Machine-learning estimates for real and hypothetical materials (not simulated directly).

Within ML-r²SCAN+rVV10, Hf3ZrTe2S18 (Cmc2_1) (remark: without LO-TO splitting) is found to have a highest zone-center phonon of 492 cm⁻¹.
Within ML-r²SCAN+rVV10, the Y3Ge4(001)/selenium(10-10) interface (remark: this method failed a lab check) is found to have a work of separation of 2.24 J/m².